# Neural-network predictions for possibly hypothetical materials

crystal  symmetry  system  theory  remark  result
Sc2VRh5Pd2(110) surface  P4/mbm  -  ML-r²SCAN  -  work function 4.2 eV
ZrAsS  Immm  -  ML-r²SCAN  -  estimated band gap 0.0 eV
NaTl3Ir2Tc2Cl12  Cmmm  -  ML-HSE06  -  estimated band gap 2.1 eV
rhombohedral NaErS2(0001)/orthorhombic Cu2HgSiS4(010) junction  -  -  ML-r2SCAN+rVV10 with HSE06 band edges  4f levels left out  valence offset (film less substrate) 1.4 eV
Ca4Zn9Hg2S10O5  R3c  -  ML-r2SCANh  -  electronic permittivity 5.0
bilayer SrSbTe2F  -  -  ML-r2SCAN+rVV10  this method failed a lab check  work of separation 0.33 J/m²
MnAlO(PO4)  P21/c  -  ML-r²SCAN  -  mean electron effective mass 0.5 m_e
Al  P6/mmm  isolated Ca solute atom  ML-r²SCAN  -  heat of solution from its element 0.0 eV